Learned estimates of DFT results for real and hypothetical materials (not first-principles results).

With ML-r2SCAN meta-GGA, we obtain for BiCrO5H (space group No. 14) (temperature: 300 K) an isotopically pure lattice thermal conductivity of 1.31 W/mK.
Calculations on BaDy2In2O7 (space group P1) with ML-r2SCAN meta-GGA yield a r2SCAN-BTE orientationally averaged lattice thermal conductivity at 300 K in the isotopically pure limit of 2.68 W/mK.
Calculations on AlLi3Te3 (space group No. 36) with ML-r2SCAN meta-GGA yield a r2SCAN-BTE orientationally averaged lattice thermal conductivity at 300 K in the isotopically pure limit of 2.74 W/mK.
With ML-r²SCAN+rVV10, we obtain for BiB3S6 (space group P1) (at 300 K) an isotopically pure lattice thermal conductivity of 4.2 W/mK.
With ML-r2SCAN meta-GGA, we obtain for Pu2LiCsS4 (space group No. 63) (temperature: 300 K) an isotopically pure lattice thermal conductivity of 2.42 W/mK.
Calculations on Ba2PaP3 (space group C2/m) (at 300 K) with ML-r²SCAN+rVV10 yield an isotopically pure lattice thermal conductivity of 4.2 W/mK.
Calculations on Cu(ClO3)2·2H2O (space group No. 14) (temperature: 300 K) with ML-r²SCAN+rVV10 yield an isotopically pure lattice thermal conductivity of 1.55 W/mK.
With ML-r2SCAN meta-GGA, we obtain for Sb2S3 (space group No. 70) (temperature: 300) a r2SCAN-BTE orientationally averaged lattice thermal conductivity at 300 K in the isotopically pure limit of 1.10 W/mK.